Estimated by a model fitted to DFT

{"compound": "V2AlC (0001)/LaNi2 (100)", "method": "ML-estimated r2SCAN+rVV10", "work of separation per unit area [J m⁻²]": 3.65}
{"compound": "ZrB12 (110)/Cr3Si (110)", "method": "ML-estimated r2SCAN+rVV10", "work of separation per unit area [J m⁻²]": 6.01}
{"compound": "Fm-3m Ag(110) on Pm-3m SrHg(111)", "method": "ML-estimated r2SCAN+rVV10", "work of separation per unit area [J m⁻²]": 1.6}
{"compound": "LaSn3 (111)/Pb (111)", "method": "ML-estimated r2SCAN+rVV10", "work of separation per unit area [J m⁻²]": 1.08}
{"compound": "Ag2F (10-10)/Sn (100)", "method": "ML-estimated r2SCAN+rVV10", "work of separation per unit area [J m⁻²]": 1.31}
{"compound": "Xe (110)/GaAs (100)", "method": "ML-estimated r2SCAN+rVV10", "work of separation per unit area [J m⁻²]": 0.17}
{"compound": "P42/mnm RuO2(100) on P-3m1 CaMg2As2(0001)", "method": "ML-estimated r2SCAN+rVV10", "remark": "this method failed a lab check: work of separation", "work of separation per unit area [J m⁻²]": 1.38}
{"compound": "VN (100)/Co2MnAl (100)", "method": "ML-estimated r2SCAN+rVV10", "work of separation per unit area [J m⁻²]": 4.4}
{"compound": "YbHg (100)/Sb2Te2Se (0001)", "method": "ML-estimated r2SCAN+rVV10", "remark": "this method failed a lab check: work of separation", "work of separation per unit area [J m⁻²]": 1.86}
{"compound": "Bi (0001)/CaAg (111)", "method": "ML-estimated r2SCAN+rVV10", "work of separation per unit area [J m⁻²]": 0.93}
{"compound": "MgAg (110)/LuPd (111)", "method": "ML-estimated r2SCAN+rVV10", "work of separation per unit area [J m⁻²]": 2.15}
{"compound": "Ru (0001)/Sr2Ge (100)", "method": "ML-estimated r2SCAN+rVV10", "remark": "this method failed a lab check: work of separation", "work of separation per unit area [J m⁻²]": 1.46}
{"compound": "F-43m InP(111)B on P4/mmm K2PdCl4(100)", "method": "ML-estimated r2SCAN+rVV10", "work of separation per unit area [J m⁻²]": 0.35}
{"compound": "Tm (0001)/PbI2 (0001) [4H polytype]", "method": "ML-estimated r2SCAN+rVV10", "remark": "this method failed a lab check: work of separation", "work of separation per unit area [J m⁻²]": 1.38}
{"compound": "Mo (110)/BaAg2 (112)", "method": "ML-estimated r2SCAN+rVV10", "work of separation per unit area [J m⁻²]": 2.26}
{"compound": "TiAl(101) on Ta-ended TaB2(0001) (aluminium diboride structure)", "method": "ML-estimated r2SCAN+rVV10", "remark": "this method has passed no lab check, and failed one on pairs that react", "interface separation energy [J m⁻²]": 4.6}